Output of a DFT surrogate for possibly hypothetical materials:

crystal & symmetry & system & theory & remark & result \\
\hline
tetragonal KFe$_{2}$TiSbO$_{8}$ & P4$_{2}$/m, No. 84 & - & ML-r²SCAN & - & formation energy -2.09 eV/atom \\
AgCu2TaTe4 & P-42m & temperature: 300 & ML-r²SCAN & - & direction-averaged phonon thermal conductivity of the isotopically pure crystal at 300 K from the Boltzmann transport equation with r2SCAN 3.5 W/(m K) \\
NiTe$_{2}$/single-layer Bi$_{2}$Se$_{3}$ & - & - & ML-r2SCAN+rVV10 with HSE06 band edges & this method failed a lab check & Schottky barrier to the conduction band -0.62 eV \\
interface of PbTiO$_{3}$ with Sr$_{0.5}$Ca$_{0.5}$HfO$_{3}$, strained to LSAT (001) & - & - & an ML model of a dielectric-dependent hybrid + spin-orbit coupling & this method failed a lab check & conduction band discontinuity ΔE$_{c}$ (positive if higher in Sr$_{0.5}$Ca$_{0.5}$HfO$_{3}$) 2.60 eV \\
tetragonal YPt$_{4}$In$_{3}$ & I4/mmm, No. 139 & neutral vacancy on the In sublattice, In-rich growth conditions & ML-LDA & - & formation energy 1.38 eV \\
amorphous Sb80Ti20 oxide & - & - & ML-r²SCAN & a learned potential made the glass & E$_{form}$ -1.96 eV/atom \\
ZrSiS/single-layer MoSe$_{2}$ & - & - & ML-r2SCAN+rVV10 with HSE06 band edges & this method failed a lab check & Schottky barrier to the conduction band 1.06 eV \\
orthorhombic SrAl$_{2}$Te$_{4}$ & Fddd, No. 70 & - & ML-r²SCAN & - & estimated E$_{gap}$ 2.22 eV \\
interface of β-Al$_{0.75}$Ga$_{1.25}$O$_{3}$ with β-AlIn$_{0.5}$Ga$_{0.5}$O$_{3}$, strained to β-In$_{0.5}$Ga$_{1.5}$O$_{3}$ ($\bar{2}$01) & - & - & an ML model of a dielectric-dependent hybrid + spin-orbit coupling & this method failed a lab check & valence band discontinuity ΔE$_{v}$ (positive if higher in β-Al$_{0.75}$Ga$_{1.25}$O$_{3}$) -0.11 eV \\
tetragonal In$_{2}$Ga$_{9}$Al & P4/mmm, No. 123 & (102) slab & ML-r²SCAN & - & workfunction 4.12 eV \\
a-Mg$_{0.5}$Si$_{0.42}$Y$_{0.08}$O$_{1.46}$ & - & - & ML-r²SCAN & a learned potential made the glass & estimated electronic band gap taking tail states into account 4.32 eV \\
Pnma BaCu2Se2(001) on Fm-3m Mg2Ge(110) & - & - & ML-r2SCAN+rVV10 with HSE06 band edges & - & valence band discontinuity ΔE$_{v}$ (positive if higher in BaCu$_{2}$Se$_{2}$) -0.69 eV \\
tetragonal Mn$_{3}$CoSn$_{4}$ & I4/mmm, No. 139 & - & ML-r²SCAN & - & formation energy 0.05 eV/atom \\
Be4GaGe5PN12 & Pmn21 & N vacancy & ML-HSE06 & further charges may be stable & (+/0) thermodynamic transition level above the valence band edge 2.82 eV \\
monoclinic ScSb$_{3}$Se$_{6}$ & P2$_{1}$/m, No. 11 & one antimony and one scandium atom with their lattice sites swapped, charge: 0 & ML-r2SCAN+rVV10 & - & energy required to interchange two atoms on nearby lattice sites 0.22 eV \\
NbFeSb(100) on NaInS$_{2}$(10$\bar{1}$4) & - & - & ML-r2SCAN+rVV10 & this method failed a lab check & ideal work of separation 1.50 J/m² \\
amorphous Si51La49 oxide & - & - & ML-HSE06 & a learned potential made the glass & estimated electronic band gap taking tail states into account 5.72 eV \\
interface of AgNbO$_{3}$ with AgTaO$_{3}$, strained to SrTiO$_{3}$ (001) & - & - & an ML model of a dielectric-dependent hybrid + spin-orbit coupling & this method failed a lab check & valence band discontinuity ΔE$_{v}$ (positive if higher in AgNbO$_{3}$) 0.30 eV \\
rhombohedral Fe$_{2}$Ag$_{4}$HgPdO$_{6}$ & R$\bar{3}$m, No. 166 & - & ML-r²SCAN & - & bulk modulus B$_{0}$ 131 GPa \\
interface of SrTiO$_{3}$ with LaSc$_{0.75}$Y$_{0.25}$O$_{3}$, strained to SrTiO$_{3}$ (001) & - & - & an ML model of a dielectric-dependent hybrid + spin-orbit coupling & this method failed a lab check & conduction band discontinuity ΔE$_{c}$ (positive if higher in LaSc$_{0.75}$Y$_{0.25}$O$_{3}$) 2.72 eV \\
amorphous La44Si38Sr16Ti2 oxide & - & - & ML-HSE06 & a learned potential made the glass & estimated electronic band gap taking tail states into account 5.37 eV \\
monoclinic Mg$_{4}$Ru$_{3}$ & C2/m, No. 12 & (11$\bar{1}$) slab & ML-r²SCAN & - & workfunction 3.45 eV \\
triclinic SO$_{3}$ & P$\bar{1}$, No. 2 & (100) slab, from the bulk band edges & ML-HSE06 & - & IP 10.68 eV \\
trigonal HoBiS$_{3}$ & P321, No. 150 & - & ML-r2SCAN+rVV10 & - & direction-averaged phonon thermal conductivity of the isotopically pure crystal at 300 K from the Boltzmann transport equation with r2SCAN 1.77 W/(m K) \\